Surrogate-model predictions

R-3m PtCoO2(0001) on Im-3m Na(110); surrogate r²SCAN+rVV10; interfacial work of separation 3.5 J m-2
CrB(111) [Cmcm] on a Pr2O3(0001) [P-3m1] substrate; surrogate r²SCAN+rVV10 (remark: this method failed a lab check: work of separation); interfacial work of separation 1.65 J m-2
I41/amd TiO2(112) on Pnma SrH2(100); surrogate r²SCAN+rVV10; interfacial work of separation 1.48 J m-2
Pnma Ru4Si3(001) on I41/a CaWO4(101); surrogate r²SCAN+rVV10 (remark: this method failed a lab check: work of separation); interfacial work of separation 0.9 J m-2
BiGaO3(001) [Pcca] on a NaNO3(10-11) [R-3c] substrate; surrogate r²SCAN+rVV10; interfacial work of separation 0.52 J m-2
Pt3Ge(211) [I4/mcm] on a NaN3(01-12) [R-3m] substrate; surrogate r²SCAN+rVV10 (remark: this method failed a lab check: work of separation); interfacial work of separation 0.62 J m-2
Rh(110) [Fm-3m] on a Si3Ge(112) [P-4m2] [diamond structure (110)] substrate; surrogate r²SCAN+rVV10 (remark: this method failed a lab check: work of separation); interfacial work of separation 4.71 J m-2
Pm-3n Nb3Sn(110) on Cmcm ScGe(010); surrogate r²SCAN+rVV10; interfacial work of separation 3.07 J m-2
Mo2N(001) [I4_1/amd] on a TeO3(11-20) [R-3c] substrate; surrogate r²SCAN+rVV10 (remark: this method failed a lab check: work of separation); interfacial work of separation 4.72 J m-2
Ni(110) [Fm-3m] on a NiAl(110) [Pm-3m] substrate; surrogate r²SCAN+rVV10; interfacial work of separation 3.87 J m-2
SrHg(110) [Pm-3m] on a GaAs(110) [F-43m] substrate; surrogate r²SCAN+rVV10 (remark: this method failed a lab check: work of separation); interfacial work of separation 1.45 J m-2
Co(111) [Fm-3m] on a NdCd(100) [Pm-3m] substrate; surrogate r²SCAN+rVV10; interfacial work of separation 3.32 J m-2
LiPb(10-11) [R-3m] on a K2PtCl4(201) [P4/mmm] substrate; surrogate r²SCAN+rVV10 (remark: this method failed a lab check: work of separation); interfacial work of separation 0.66 J m-2
Cu(110) [Fm-3m] on a Ta2C(01-11) [P-3m1] substrate; surrogate r²SCAN+rVV10; interfacial work of separation 3.28 J m-2
MgO2H2(0001) [P-3m1] on a PbBr2(001) [Pnma] substrate; surrogate r²SCAN+rVV10; interfacial work of separation 0.24 J m-2
Pnma Pd3B(110) on I4/mmm In(110); surrogate r²SCAN+rVV10; interfacial work of separation 2.69 J m-2
Cu2GeSe3(010) [Cc] on a ZnSiAs2(110) [I-42d] substrate; surrogate r²SCAN+rVV10; interfacial work of separation 1.51 J m-2
Bi3Se4(0001) [R-3m] on a Sr2Ru3O10(100) [C2/m] substrate; surrogate r²SCAN+rVV10; interfacial work of separation 0.28 J m-2
Pnma NiSi(011) on P63/mmc Sr(10-11); surrogate r²SCAN+rVV10; interfacial work of separation 2.26 J m-2
TiAl(101) [P4/mmm] on a HfZrO4(001) [P2_1] [ferroelectric hafnia (100)] substrate; surrogate r²SCAN+rVV10 (remark: this method failed a lab check: work of separation); interfacial work of separation 2.16 J m-2
InSe(0001) [R3m] on a ZrO2(110) [Fm-3m] substrate; surrogate r²SCAN+rVV10; interfacial work of separation 0.53 J m-2
P63/mmc Hf2S(0001) on P63/mmc Zr(10-11); surrogate r²SCAN+rVV10; interfacial work of separation 4.15 J m-2
NiB(010) [Cmcm] on a Th(111) [Fm-3m] substrate; surrogate r²SCAN+rVV10; interfacial work of separation 3.49 J m-2
TaIr3(100) [Pm-3m] on an InGa3N4(010) [Cm] [wurtzite (11-20)] substrate; surrogate r²SCAN+rVV10 (remark: this method failed a lab check: work of separation); interfacial work of separation 4.52 J m-2